A fitted model's guesses for possibly hypothetical materials (not calculations)

P63/mmc Tl(0001) on Immm Sr2PdO3(001) by ML-r2SCAN+rVV10 (remark: this method failed a lab check) -> work of separation 0.60 J/m2
I41/amd Mo2N(001) on P-43m Cu3VSe4(100) by ML-r2SCAN+rVV10 (remark: this method failed a lab check) -> work of separation 1.55 J/m2
SiO<sub>2</sub>(001) (P4<sub>1</sub>2<sub>1</sub>2) with a Ti<sub>2</sub>AlC(0001) (P6<sub>3</sub>/mmc) overlayer by ML-r2SCAN+rVV10 (remark: this method failed a lab check) -> work of separation 3.50 J/m2
Sr<sub>2</sub>NBr(0001) (R-3m) with a WS<sub>2</sub>(0001) (P6<sub>3</sub>/mmc) overlayer by ML-r2SCAN+rVV10 (remark: this method failed a lab check) -> work of separation 0.17 J/m2
CaMg<sub>2</sub>N<sub>2</sub>(0001) (P-3m1) with an YB<sub>12</sub>(100) (Fm-3m) overlayer, lattice match 2 by ML-r2SCAN+rVV10 (remark: this method failed a lab check) -> work of separation 2.08 J/m2
Fm-3m Li2Se(110) on Pm-3m MgAg(100) by ML-r2SCAN+rVV10 (remark: this method failed a lab check) -> work of separation 0.83 J/m2
MgO(100) (Fm-3m) with an AgInSe<sub>2</sub>(110) (I-42d) overlayer by ML-r2SCAN+rVV10 (remark: this method failed a lab check) -> work of separation 0.35 J/m2
P63/m Ca5P3O12F(11-20) on P63/mmc WSe2(0001) by ML-r2SCAN+rVV10 (remark: this method failed a lab check) -> work of separation 0.30 J/m2
CuInO<sub>2</sub>(01-12) (R-3m) with a DyCl<sub>3</sub>(001) (Cmcm) overlayer by ML-r2SCAN+rVV10 (remark: this method failed a lab check) -> work of separation 0.39 J/m2
In<sub>2</sub>Si<sub>2</sub>O<sub>7</sub>(110) (C2/m) with a TmTl(111) (Pm-3m) overlayer by ML-r2SCAN+rVV10 (remark: this method failed a lab check) -> work of separation 2.57 J/m2
CaCd<sub>2</sub>P<sub>2</sub>(0001) (P-3m1) with a Li(100) (Im-3m) overlayer by ML-r2SCAN+rVV10 (remark: this method failed a lab check) -> work of separation 1.37 J/m2
BiOF(001) (P4/nmm) with a SrBiO<sub>3</sub>(10-1) (P2<sub>1</sub>/c) overlayer by ML-r2SCAN+rVV10 (remark: this method failed a lab check) -> work of separation 0.87 J/m2